ML-r²SCAN predicts that the (10-12) surface of NaKGe2O3 (No. 155) has an ionization energy of 3.33 eV. ML-r²SCAN+rVV10 predicts that the (100) surface of Na2GeTe3 (No. 36) has an ionization energy of 4.92 eV. ML-r²SCAN+U+rVV10 gives the (0001) surface of TlCuCO6Se (No. 148) an ionization energy of 5.97 eV. ML-r²SCAN+rVV10 gives the (101) surface of MnSrS2 (No. 62) an ionization energy of 4.61 eV. ML-r²SCAN predicts that the (01-12) surface of Mg7V4O17 (R-3m) has an ionization energy of 7.13 eV. ML-r²SCAN+D4 gives the (001) surface of Na2SnTe4 (P21/c) an ionization energy of 4.94 eV. ML-r²SCAN+U+rVV10 predicts that the (10-1) surface of Sn7SiO16 (C2) has an ionization energy of 7.62 eV. ML-r²SCAN gives the (31-2) surface of NaZnInTe3 (Cm) an ionization energy of 5.38 eV. ML-r²SCAN gives the (130) surface of Sr2BiO6P (No. 36) an ionization energy of 4.65 eV. ML-r²SCAN+rVV10 predicts that the (100) surface of SnCdLi2Te2Se2 (No. 5) has an ionization energy of 5.35 eV. ML-r²SCAN gives the (100) surface of Ga3ScN4 (No. 26) an ionization energy of 5.12 eV. ML-r²SCAN gives the (011) surface of Al2MgAs2Te (No. 36) an ionization energy of 5.69 eV. ML-r²SCAN gives the (100) surface of Nb6Ca4O19 (No. 197) an ionization energy of 7.02 eV. ML-r²SCAN+rVV10 predicts that the (10-1) surface of Cu3Al3Te2S4 (No. 5) has an ionization energy of 5.44 eV. ML-r²SCAN predicts that the (110) surface of AlRb3As2 (No. 22) has an ionization energy of 1.95 eV. ML-r²SCAN predicts that the (001) surface of Ca3Mg8CrP8O32 (No. 2) has an ionization energy of 3.88 eV. ML-r²SCAN+U gives the (103) surface of VAlO4 (No. 4) an ionization energy of 7.87 eV. ML-r²SCAN gives the (10-10) surface of TcMgSr3O6 (No. 167) an ionization energy of 2.42 eV. ML-r²SCAN+rVV10 gives the (101) surface of Nb2MoO7 (P1) an ionization energy of 5.59 eV. ML-r²SCAN+rVV10 gives the (100) surface of Al2Cd2Te5 (No. 5) an ionization energy of 5.58 eV. ML-r²SCAN gives the (0001) surface of Zn2CaN2 (No. 164) an ionization energy of 3.95 eV. ML-r²SCAN predicts that the (10-12) surface of ZnScGaZrN4 (P3m1) has an ionization energy of 4.39 eV. ML-r²SCAN gives the (0001) surface of ZnLiSiS (No. 166) an ionization energy of 2.78 eV. ML-r²SCAN gives the (21-31) surface of SeO3 (No. 167) an ionization energy of 8.03 eV.